ML-r2SCAN gives a ScSi contact on AlGaN2(10-10) an energy per unit interface area of 0.58 J m-2.

ML-r2SCAN gives tetragonal Hf2Cu3Ag3S8 (I4/mmm, No. 139) a shear modulus μ of 20.9 GPa.

ML-r²SCAN+rVV10 predicts that GeH (2L) (remark: this method failed a lab check) has a separation work of 0.219 J m-2.

ML-r2SCAN predicts that MnNbAuC2 (P2) has a shear modulus μ of 76 GPa.

ML-r2SCAN gives orthorhombic ScMnGe2Mo (Immm, No. 71) a compression modulus of 127 GPa.

ML-PBEsol gives Mg16In3Fe2Hg (P-43m) a compression modulus of 48.4 GPa.

ML-r²SCAN+rVV10 gives orthorhombic Ba2In2O5(100) on hexagonal ZnO(11-20) (remark: this method failed a lab check) an interface separation energy of 1.80 J m-2.

ML-r²SCAN+rVV10 with HSE06 band edges predicts that the Pt(110)/monolayer ZrSe3 contact (remark: this method failed a lab check) has a Schottky barrier Φ_n of 0.30 eV.

ML-r²SCAN+U predicts that BaCa3La4W8O32 (P1) has an electron band mass of 8.1 m0.

an ML model of a dielectric-dependent hybrid + SOC predicts that PbHf0.25Ti0.75O3/La0.5Bi0.5In0.5Y0.5O3 on Ba0.5Pb0.5ZrO3(001) (remark: this method failed a lab check) has a VBM of PbHf0.25Ti0.75O3 relative to La0.5Bi0.5In0.5Y0.5O3 of 0.25 eV.

ML-r2SCAN predicts that tetragonal La2ScZrO (P4/mmm, No. 123) has a plasma energy of 3.24 eV.

ML-r²SCAN+rVV10 gives monoclinic Sr3B2S6 (C2/c, No. 15) a hole effective mass m_h* of 1.27 m0.